Properties predicted by machine learning for known or invented materials (not simulated directly):

With ML-r²SCAN+rVV10 with HSE06 band edges, we obtain for an Au(111) contact to Sr2Nb2O7(010) (remark: this method failed a lab check) a p-type barrier height of 3.16 eV.
With ML-r²SCAN+rVV10 with HSE06 band edges, we obtain for a ScAl3(100) contact to SiSe2(110) (remark: this method failed a lab check) a p-type barrier height of 2.30 eV.